Estimated by a model fitted to DFT

| formula | theory | remark | work of separation [J m⁻²] |
|---|---|---|---|
| LiCoO2(0001) [R-3m]/CaPdF6(11-20) [R-3] junction | surrogate r²SCAN+rVV10 | - | 1.9 |
| HfIr3(100) [Pm-3m]/Li2S(110) [Fm-3m] junction | surrogate r²SCAN+rVV10 | this method failed a lab check: work of separation | 1.8 |
| F-43m SiC(100) on P4/nmm LaSF(001) | surrogate r²SCAN+rVV10 | - | 2.1 |
| HfZrO4(101) [P-1] [baddeleyite (-101)]/Ca2SiO4(100) [Pnma] junction | surrogate r²SCAN+rVV10 | - | 2.2 |
| SrTiO3(100) [Pm-3m]/TiPtSn(100) [F-43m] junction | surrogate r²SCAN+rVV10 | - | 1.3 |
| P6/mmm YCo5(11-21) on I-42m Cu2CdSnTe4(001) | surrogate r²SCAN+rVV10 | this method failed a lab check: work of separation | 2.2 |
| Sb2S3(101) [Pnma]/Au2O3(110) [Fdd2] junction | surrogate r²SCAN+rVV10 | - | 1.9 |
| YB4(001) [P4/mbm]/GaGeTe(0001) [R-3m] junction | surrogate r²SCAN+rVV10 | this method failed a lab check: work of separation | 1.1 |